Ga0.25Al0.75As–Al0.75In0.25P heterointerface grown on GaP(001) by ML-HSE06+SOC (remark: this method failed a lab check) => conduction-band edge of In0.25Al0.75P above that of Al0.75Ga0.25As -0.14 eV
Ca2Mg2AgBiF6 (P1), F vacancy by ML-HSE (remark: further charges may be stable) => (0/-1) level relative to the valence band maximum 1.40 eV
Ni alloyed with Mg (T = 450 K) by ML-r²SCAN => grain boundary segregation free energy -0.59 eV
YGa2BSe6 (#81) by ML-r²SCAN => conduction-band effective mass 0.69 m_e